Output of a DFT surrogate for materials that may not exist.

With ML-DD-RSH-CAM, we obtain for Mg on Y's site in Ca6Y2Al4O15 (P213) (remark: further charges may be stable) a (−/0) charge transition level above the VBM of 2.50 eV.